Surrogate-model predictions

Q: What does ML-HSE06 hybrid DFT give for Ba on Hf's site next to interstitial C in monoclinic HfO2 (P21/c) (remark: shallow levels aren't counted)?
A: The (-1/0) charge transition level above the VBM is 3.38 eV.